A machine-learned model estimated all of the following values to approximate the stated functional; they are not calculations or measurements. Some random noise has been added.

Using ML-DFT-HSE06, we find that the binding energy (positive if they attract) (between neutral defects) for the Y–vacancy pair in cubic C (Fd-3m) is 9.1 eV.
When an interstitial Hf atom neighboring an interstitial Hf atom in zincblende Si0.5Ge0.5 (chemically ordered alloy) is treated with ML-DFT-HSE06, the binding energy Eb for neutral pair from neutral constituents (> 0 is attractive) is 1.2 eV.
Estimated interface segregation energy for substitutional Te at the buried interface of HfSi-covered SiGe (110) (remark: an idealized interface) (ML-DFT-r2SCAN): -2.04 eV.
The value we adopt for the ML-DFT-HSE06 attachment energy (one extra neutral interstitial joining a neutral cluster, positive if bound) of a single Li interstitial trapped by the AsV cluster in diamond-cubic Ge (Fd-3m) is 2.1 eV.
Within ML-DFT-HSE06, the pair binding energy for neutral defects (isolated defects minus complex) for a defect pair of Ge-site Mn and C at an interstitial site in zinc-blende SiGe (ordered alloy phase) comes to 2.5 eV.
When a vacant S site as a nearest neighbour of Sc occupying one W site in ML WS₂ is treated with ML-DFT-HSE06, the pair stabilization energy (energy saved by combining two neutral defects into a neutral complex) is 0.8 eV.
For the dopant-decorated vacancy Te2SeV in Si, the ML-DFT-HSE06 total complex binding energy (summed formation energies of the neutral constituents minus that of the neutral cluster) is 8.7 eV.
The ML-DFT-HSE06 number for the complex binding energy for neutral pair from neutral constituents (positive means attraction) of a W–vacancy defect pair (W_i–v_In) in zinc-blende indium phosphide is 4.20 eV.
Turning to Ni on Ge's site next to interstitial Hf in diamond-cubic Ge (Fd-3m), the ML-DFT-HSE06 binding energy Eb (positive if bound) for neutral defects amounts to 2.38 eV.
ML-r²SCAN+rVV10 | Cd (0001) in contact with V-terminated VB₂ (0001) across an interface containing 5.6 atoms of Zr per square nanometre (remark: this method has passed no lab check, and failed one on pairs that react) | work of separation (relaxed separated slabs minus the joined interface, per unit area, with the impurity on its preferred side) | 2.45 J m⁻²
[ML-DFT-r2SCAN] The segregation energy per atom (most stable interface position minus a position inside the semiconductor) for Ga on the Si sublattice at the plane of contact between Ir₂Si (Co2Si type) and Si (111) (remark: an idealized interface) is 0.0 eV.
For an extra H atom between lattice sites at an interface site in the Zn/Si (001) stack (remark: an idealized interface), the ML-DFT-r2SCAN interfacial segregation energy (energy at the preferred interface site, taking the semiconductor interior as zero) is -0.7 eV.
Here the work of separation for a film of Pt (111) on β-gallia-structured Ga₂O₃ (100) with C at a coverage of 0.75 ML at the interface (remark: this method failed a lab check: a work of adhesion's change between two substrates) is given by ML-r²SCAN+rVV10 as 0.4 J m⁻².
In ML-DFT-HSE06, the pair binding strength (energy by which the neutral pair lies below its separate neutral constituents) associated with one P atom in place of a host S atom adjacent to substitutional H on the S site in ML WS₂ is 1.60 eV.
When a single Ru interstitial added to the Be3V cluster in α-Ge (remark: all defects neutral) is treated with ML-DFT-HSE06, the stepwise interstitial binding energy is 2.0 eV.
The table lists the ML-DFT-r2SCAN interface segregation energy for Mg substituting for Si at the interface of GdSi₂ on Si (001) (remark: an idealized interface) as -3.1 eV.
The ML-r²SCAN+rVV10 number for the relaxed adhesion energy (work per area to split the interface, minimized over which surface keeps the impurity) of the Rh (001)-on-quartz-structured SiO₂ (0001) interface carrying 5.8 atoms/nm² of H (remark: this method failed a lab check: a work of adhesion's change between two substrates) is 0.4 J m⁻².
